Machine-learning estimates, not calculations

* PdHg(101) [P4/mmm]/FeSi2(201) [Cmce] stack: ML-estimated r2SCAN+rVV10 (remark: this method failed a lab check: work of separation) work of separation 2.52 J/m²
* VNi3(112) [I4/mmm]/Sb2Te(0001) [P-3m1] stack: ML-estimated r2SCAN+rVV10 work of separation 1.98 J/m²
* Y(0001) on Sn-terminated Zr2SnC(0001): ML-estimated r2SCAN+rVV10 (remark: this method has passed no lab check, and failed one on pairs that react) work of separation 3.03 J/m²
* CuInSe2(103) [I-42d]/CdS(110) [F-43m] stack: ML-estimated r2SCAN+rVV10 work of separation 0.6 J/m²
* Au(111) on LaGaO3(120) (orthorhombic perovskite structure): ML-estimated r2SCAN+rVV10 (remark: this method failed a lab check: a work of adhesion's change between two substrates) work of separation 0.87 J/m²
* NiSi(001) [Pnma]/AuZn(110) [Pm-3m] stack: ML-estimated r2SCAN+rVV10 work of separation 2.58 J/m²
* F-43m SiGe(110) on Pmc21 ScAlN2(110) [wurtzite (10-10)]: ML-estimated r2SCAN+rVV10 work of separation 1.73 J/m²
* Ta5Ge3(101) [I4/mcm]/Nb(110) [Im-3m] stack: ML-estimated r2SCAN+rVV10 work of separation 3.99 J/m²
* Sr4As2O(001) [I4/mmm]/MgWO4(110) [P2/c] stack: ML-estimated r2SCAN+rVV10 work of separation 1.03 J/m²
* In(001) [I4/mmm]/Pd4S(100) [P-42_1c] stack: ML-estimated r2SCAN+rVV10 work of separation 2.96 J/m²
* Zr2Ni(211) [I4/mcm]/Pr2O2S(0001) [P-3m1] stack: ML-estimated r2SCAN+rVV10 (remark: this method failed a lab check: work of separation) work of separation 1.85 J/m²
* P63/mmc Os(10-10) on Fm-3m TaC(100): ML-estimated r2SCAN+rVV10 work of separation 3.85 J/m²
* Pb(111) [Fm-3m]/CaAgP(0001) [P-62m] stack: ML-estimated r2SCAN+rVV10 (remark: this method failed a lab check: work of separation) work of separation 0.82 J/m²
* Cu(100) [Fm-3m]/Ti5Si3(10-10) [P6_3/mcm] stack: ML-estimated r2SCAN+rVV10 work of separation 3.84 J/m²
* FePt(001) [P4/mmm]/BaTiO3(110) [P4mm] stack: ML-estimated r2SCAN+rVV10 (remark: this method failed a lab check: work of separation) work of separation 1.48 J/m²
* Fm-3m MgO(100) on I4/mmm K2MgH4(001): ML-estimated r2SCAN+rVV10 work of separation 0.42 J/m²